These calculated values have been blurred a little, so none is exact

{"compound": "wurtzite GaN", "system": "Li on Ga's site next to Zn on Ga's site", "method": "approximate HSE06", "-1/-2 thermodynamic level (from VBM) [eV]": 0.62}
{"compound": "2H-WSe2", "space_group": "P63/mmc", "system": "Cl on Se's site next to interstitial H", "method": "approximate HSE06", "thermodynamic charge transition level (+1/0) from the valence band [eV]": 0.48}
{"compound": "4H-SiC", "system": "S on C's site next to interstitial F", "method": "approximate HSE06", "location of ε(0/-1) above the valence band edge [eV]": 3.32}
{"compound": "θ-Al2O3", "system": "one N atom in place of a host O atom in the first coordination shell of the Hf_Al substitutional defect", "method": "approximate HSE06", "0/-1 level relative to the VBM [eV]": 6.01}